Estimates, from a fitted model

# ML-estimated direct gap [electronvolts]; ML-estimated bulk modulus [GPa]; ML-estimated formation enthalpy [eV/atom]
Cu0.97Tl0.03FeS2: 0.71 71 -0.50
BaTiN₂: 1.85 104 -1.48
GeSe₀.₂S₀.₈: 1.49 38.0 -0.34
Ca2CdAlAs3: 1.53 54 -0.92
Tb₂NdS₃Br₃: 3.29 43.3 -2.30
HgB₁.₉₈Bi₀.₀₂Se₄: 1.92 43.7 -0.22
Sn₀.₁₅Ge₀.₈₅: 0.45 71 0.02
Ge0.99Hg0.01: 0.71 72 0.01
MgTeBH₅N: 3.78 17.3 -0.45
I-42m Cu3As0.7Y0.3S4: 1.40 76 -0.42
C2/c Nd₂MoO₆: 3.61 110 -3.08
KBeSb: 1.91 31.2 -0.32
MgAlAgTe₃: 2.40 41.9 -0.64
Pnnm AlO: 4.01 118 -2.84
Tl₂In₂TeS₃: 1.94 29.4 -0.55
Na₀.₃₇K₀.₆₃AsSe₂: 1.96 17.5 -0.64
SGe₂Te: 1.04 38.7 -0.24
BaCeN₂: 1.57 91 -1.35
Ga₂HgCl₈: 4.75 11.6 -1.19
FeBiTe2O8: 2.58 95 -1.32
Li2Nb4O11: 3.85 111 -2.82
Al₂Ge₀.₈Si₀.₂Se: 1.95 62 -0.48
Sn₀.₈₂Bi₀.₁₈S: 1.03 33.5 -0.46
Si₃PtP₃: 1.82 130 -0.51